Estimated by a model fitted to DFT

compound; system; functional; remark; 0/-1 ionization level above the VBM [eV]
β-Si3N4; substitutional Li on the Si sublattice next to Ta on the Si site; ML-estimated HSE06; shallow levels aren't counted; 1.56